# ML estimates for materials that may not exist (not first-principles results)

When AlCrSe$_{3}$ (space group Pnma) is calculated with ML-r2SCAN+rVV10 (remark: without LO-TO splitting), the highest optical phonon frequency at Γ is 416 cm-1.
When CaZn$_{20}$Ir$_{2}$Rh$_{2}$ (space group I4/mmm) is calculated with ML-r2SCAN (remark: without LO-TO splitting), the highest optical phonon frequency at Γ is 256 cm-1.
We ran ML-r2SCAN0 on CaAl$_{3}$Si$_{2}$As$_{2}$O$_{14}$ (space group I4$_{1}$/acd) (remark: without LO-TO splitting) and found that its highest optical phonon frequency at Γ is 1073 cm-1.
When CoFeSc$_{2}$AlO$_{7}$ (space group P-1) is calculated with ML-r2SCAN+U (remark: without LO-TO splitting), the highest optical phonon frequency at Γ is 689 cm-1.
When Ba$_{2}$PtC$_{2}$ (space group P-3m1) is calculated with ML-r2SCAN (remark: without LO-TO splitting), the highest optical phonon frequency at Γ is 1573 cm-1.
When ZrCuPd$_{2}$Pb$_{2}$O$_{8}$ (space group P2$_{1}$/c) is calculated with ML-PBEsol+U (remark: without LO-TO splitting), the highest optical phonon frequency at Γ is 665 cm-1.
We ran ML-r2SCAN on C$_{2}$H$_{5}$N$_{3}$S$_{2}$ (space group P2$_{1}$/c) (remark: without LO-TO splitting) and found that its highest optical phonon frequency at Γ is 3564 cm-1.
When YSc3(BO3)4 (space group P-1) is calculated with ML-r2SCAN (remark: without LO-TO splitting), the highest optical phonon frequency at Γ is 1316 cm-1.
When AgMgRuF$_{6}$ (space group P-31c) is calculated with ML-r2SCAN (remark: without LO-TO splitting), the highest optical phonon frequency at Γ is 557 cm-1.
When ScSnF$_{7}$ (space group P2$_{1}$) is calculated with ML-r2SCAN (remark: without LO-TO splitting), the highest optical phonon frequency at Γ is 667 cm-1.
When Mg$_{2}$Ti$_{3}$O$_{2}$N$_{3}$ (space group I4/mmm) is calculated with ML-r2SCAN (remark: without LO-TO splitting), the highest optical phonon frequency at Γ is 644 cm-1.
When BaSr3O4 (space group P63/mmc) is calculated with ML-r2SCAN (remark: without LO-TO splitting), the highest optical phonon frequency at Γ is 463 cm-1.